Estimated by a model fitted to DFT

La(111) on top of MgWO4(−111) / ML-predicted r2SCAN+rVV10 (remark: this method failed a lab check: a work of adhesion's change between two substrates) / W_sep: 1.74 J/m2
NbB(010)/ScPdSb(100) / ML-predicted r2SCAN+rVV10 (remark: this method failed a lab check: work of separation) / W_sep: 2.82 J/m2
Fm-3m Ni(111) on P63/mmc Hf2S(0001) / ML-predicted r2SCAN+rVV10 / W_sep: 4.91 J/m2
Ta2N(10-10)/Nb3Si(100) / ML-predicted r2SCAN+rVV10 / W_sep: 5.13 J/m2